Estimated by a model fitted to DFT

[estimated DFT-HSE06] α-quartz GeO₂ (P3₁21), N(O)–Zn(Ge) (remark: shallow levels aren't counted): Ec − ε(−/0) = 2.53 eV
[estimated DFT-HSE06] alpha-Al2O3 (R-3c), Sr on Al's site next to a vacancy of O (remark: shallow levels aren't counted): Ec − ε(−/0) = 3.01 eV